Machine-learning estimates

PdBaSe2 [P3m1], Se on Ba's site by ML-r2SCAN+rVV10 with HSE06 band edges (remark: further charges may be stable) → ε(0/1+) − E$_{v}$ 0.35 eV
Ag$_{6}$TaVSe$_{8}$ [#115] by ML-DFT-HSE06 → average electron effective mass 3.5 m0
amorphous Si64La20Y16 oxynitride with 19% N by an ML model of a learned potential → density (d) 3.87 g/cc
Cu2BeGeSe2S2 [Fmm2], V on Be's site by ML-DD-RSH-CAM (remark: further charges may be stable) → ε(0/1+) − E$_{v}$ 0.62 eV
amorphous ZrO$_{2}$–SiO$_{2}$–GeO$_{2}$–Y$_{2}$O$_{3}$ (36.8 mol% ZrO$_{2}$, 31.4 mol% SiO$_{2}$, 23.8 mol% GeO$_{2}$, 8.1 mol% Y$_{2}$O$_{3}$) by ML-r2SCAN with HSE06's shift (remark: a learned potential made the glass; this method failed a lab check) → predicted Tauc gap 5.54 eV
amorphous HfO$_{2}$–MgO (64 mol% HfO$_{2}$, 36 mol% MgO) by ML-r2SCAN+rVV10 (remark: a learned potential made the glass) → ΔE$_{f}$ -3.51 eV/atom
TcSb [P213], at 300 K by ML-r2SCAN+rVV10 → phonon thermal conductivity of the isotopically pure crystal 6.2 W/m·K
two-layer Na$_{2}$Sn(OH)$_{6}$ slab by ML-r2SCAN+rVV10 (remark: this method failed a lab check) → ideal work of separation 0.434 J/m^2
body-centered cubic wolfram, single chromium impurity atom by ML-DFT-r2SCAN → heat of solution with respect to the pure elemental solute 0.36 eV
ScZrCSe (0001) surface [#164] by ML-DFT-r2SCAN → meta-GGA (r2SCAN) adsorption energy for *H -1.13 eV
ordered Hg$_{0.25}$Zn$_{0.75}$Se [#31], Ag substitutional on Zn (Ag$_{\mathrm{Zn}}$) by ML-r2SCAN+rVV10 with HSE06 band edges (remark: further charges may be stable) → ε(1-/0) − E$_{v}$ 0.31 eV
amorphous Ga$_{8}$Sb$_{26}$Se$_{54}$S$_{12}$ (at.%) by ML-r2SCAN+D3 (remark: a learned potential made the glass) → formation energy E$_{f}$ -0.25 eV/atom
Mg$_{4}$Al$_{6}$O$_{12}$Te (110) surface [#217] by ML-DFT-r2SCAN → valence band maximum below the vacuum level 5.40 eV
Zr$_{5}$Ge$_{3}$ contact to InAlAs$_{2}$(001) by ML-r2SCAN with HSE06 band edges (remark: this method failed a lab check) → φ$_{Bn}$ 0.54 eV
single-layer tungsten disulfide/Cu$_{3}$Au(111) interface by ML-r2SCAN+rVV10 → work per unit area to rigidly separate the interface 0.71 J/m^2
Sc$_{4}$AlC$_{2}$ [#63] by ML-DFT-r2SCAN → ρ(300 K) 61 uOhm cm